Formula & Symmetry & Functional & Ordinary-ray index of refraction at a wavelength of 589 nm \\
\hline
Li$_{3}$Al$_{9}$Sb$_{4}$As$_{2}$S$_{6}$ & I4/mmm & ML-r2SCAN shifted to the HSE06 gap & 2.96 \\